Properties predicted by machine learning for materials that may not exist:

Within ML-r2SCAN+U, Ag7CoH12 (P-1) is found to have a bulk modulus of 62 GPa.
Within ML-DFT-HSE06, C7H6ClN5Zn (P21/c) is found to have an estimated band gap of 4.96 eV.
a-Ta–Si–Zn–Sc–O (14.1 at.% Ta, 13.5 at.% Si, 2.6 at.% Zn, 1.9 at.% Sc and 67.8 at.% O) was studied in ML-DFT-r2SCAN (remark: a learned potential made the glass), where its estimated gap with tail states equals 3.87 eV.
Ta4V4Rh (I4/mmm) was studied in ML-DFT-r2SCAN, where its shear modulus equals 69 GPa.
Within ML-r2SCAN+U, InSiBr5 (R-3m) is found to have a mean electron effective mass of 0.72 electron masses.
the GaAs/Si0.5Ge0.375Sn0.125 heterojunction on GaAs0.875Sb0.125(001) was studied in ML-HSE06 with spin–orbit coupling (remark: this method failed a lab check), where its hole barrier from the first layer into the second equals -0.28 eV.
Within ML-r2SCAN with HSE06 band edges, H_i in KMgF3 (Pm-3m) (in the growth that favours it most) (remark: further charges may be stable) is found to have a formation energy with Fermi level in mid gap of 2.26 eV.
Ru8Sn2B3 (Pmmn) was studied in ML-DFT-r2SCAN, where its estimated band gap equals 0.00 eV.
Os in W at 450 K was studied in ML-DFT-r2SCAN, where its free energy of segregation to grain boundaries equals -1.25 eV.
Within ML-DFT-HSE06, the (100) surface of Rb3Na2WC6O22F21 (P-1) (from the bulk band edges) is found to have an ionization potential of 8.49 eV.
Within ML-DFT-r2SCAN, NbAuZnGa (Pnma) is found to have a shear modulus of 61 GPa.
Within ML-r2SCAN with HSE06 band edges, Vac_O in Ba2TiO4 (I4/mmm) (remark: further charges may be stable) is found to have a transition level above valence band (+1/0) of 3.45 eV.
Within ML-DFT-r2SCAN, RbDyMo2O8 (P-1) is found to have a bulk modulus of 46.1 GPa.
Within ML-r2SCANh, Cd2PoO4 (C2/c) (remark: without LO-TO splitting) is found to have a highest zone-center phonon frequency of 599 cm⁻¹.
monolayer GaTe contacted by Os (0001) was studied in ML-r2SCAN+rVV10, where its unrelaxed work of separation equals 1.24 J/m².
a MoIr3/In2AsP (001) Schottky contact was studied in ML-r2SCAN with HSE06 band edges (remark: this method failed a lab check), where its electron barrier equals 0.01 eV.
Ba2MgZnTe2MoO12 (P21) was studied in ML-DFT-r2SCAN, where its bulk modulus equals 83 GPa.
V2AlN(11-20) surface (R-3m) was studied in an ML model of the study of adsorption in HSE06+D4 (starting from r2SCAN's structures), where its adsorption energy of N by HSE06+D4 equals -1.95 eV.
Within ML-r2SCAN+rVV10 with HSE06 band edges, monolayer GeS contacted by Al (111) (remark: this method failed a lab check) is found to have an electron barrier of 0.90 eV.
Within ML-r2SCAN+rVV10, InSnGeP(010) surface (Pmn21) is found to have a surface energy of 0.79 J/m².
the Mg0.75Zn0.25S/In0.0625Al0.4375Ga0.5As0.8125P0.1875 heterojunction on GaAs(110) was studied in ML-HSE06 with spin–orbit coupling (remark: this method failed a lab check), where its electron barrier from the first layer into the second equals 0.04 eV.
the hexagonal WSe2 (0001)/tetragonal CdF2 (101) interface was studied in ML-r2SCAN+rVV10 with HSE06 band edges, where its valence offset (film less substrate) equals 4.08 eV.
Within ML-DFT-r2SCAN, MgBeFe2Ni2(100) surface (Pmmn) is found to have a work function of 4.27 eV.
amorphous HfO2 with a crystalline CaZr metal gate was studied in ML-DFT-r2SCAN (remark: a learned potential made the glass; this method failed a lab check), where its effective work function equals 3.32 eV.